All values below are estimates from a machine-learned model of what the named method would give, not calculations or measurements. Some random noise has been added.

For the defect-defect binding energy for the vanadium interstitial as a nearest neighbour of a substitutional Mn atom in Si (Fd-3m) (remark: all defects neutral), the surrogate HSE06 value is 2.6 eV.
In the case of Nb substituting for Ge directly beside O on a host lattice site in germanium, the binding energy (energy released when two neutral defects form a neutral pair) from surrogate HSE06 is 2.9 eV.
For a system consisting of Cu2O with P substituting for O sitting right next to interstitial Zr, the surrogate HSE06 binding energy (cost of moving the two defects far apart, all species neutral) is 1.3 eV.
Next is V2C(110) (ζ-Fe2N structure) covered first with 1.4e15 H atoms per square centimetre and then with TiN(001) (remark: this method has passed no lab check, and failed one on pairs that react), where surrogate r2SCAN+rVV10 puts the relaxed work of separation (impurity left on the energetically preferred surface) at 1.43 J/m².
Applied to an interface between WSi2 and Si(001) containing an interstitial Zr atom (remark: an idealized interface), surrogate r2SCAN gives the dopant segregation energy (positive if the dopant prefers the semiconductor interior to every interface site) as about -2.88 eV.
Density functional theory with surrogate r2SCAN puts the interfacial segregation energy (energy at the preferred interface site, taking the semiconductor interior as zero) for the ScSi/Ge(001) heterointerface hosting Zr at an interstitial site (remark: an idealized interface) at -2.6 eV.
Surrogate HSE06 predicts the interstitial-to-cluster binding energy for a complex of one vacancy and one Mg on adjoining lattice sites in Ge (Fd-3m) with interstitial vanadium attached (remark: all defects neutral) to be 2.0 eV.
The segregation energy per atom (most stable interface position minus a position inside the semiconductor) for substitutional C on the Si site at the Ca/Si(110) interface (remark: an idealized interface), according to surrogate r2SCAN, is -1.2 eV.
Using surrogate HSE06, we find that the neutral binding energy (referenced to the two isolated neutral defects, positive if pairing is favoured) for the nearest-neighbour pair of B at an interstitial site and an interstitial W atom in α-Al2O3 is 3.3 eV.
The table lists the surrogate r2SCAN minimum segregation energy (interface minus semiconductor interior, at the most favourable site) for a single O interstitial at the buried interface of EuSi2 (ThSi2 type)-covered Si(110) (remark: an idealized interface) as -2.7 eV.
Surrogate r2SCAN puts the interface segregation energy for one Mo atom in an interstitial position at the Si(001) face beneath a layer of amorphous Lu0.8Ti0.2O1.6 (remark: an idealized interface; a learned potential made the glass) at about -0.46 eV.
In surrogate r2SCAN, the relaxed work of separation (cost per unit area of detaching the film, with the impurity on the more favourable face) associated with Na(110) in contact with rock salt-type TaN(001) across an interface containing 1.7 atoms/nm² of Cl (remark: not checked against measurements) is 0.2 J/m2.
The bulk-to-interface segregation energy obtained with surrogate r2SCAN for the S_Si substitutional defect at the interface of SiGe(001) with an overlayer of amorphous Y2O3 (remark: an idealized interface; a learned potential made the glass) is -2.1 eV.
Property: relaxed work of adhesion; system: an interface holding Zr at 2.33 monolayer coverage between Ba(110) and VC(110) (rock salt structure) (remark: not checked against measurements); surrogate r2SCAN value: 1.3 J/m2.
Next is P at a site normally held by N paired with the Cu_i defect at nearest-neighbour distance in cubic BN (remark: all defects neutral), where surrogate HSE06 puts the pairwise binding energy at 1.1 eV.
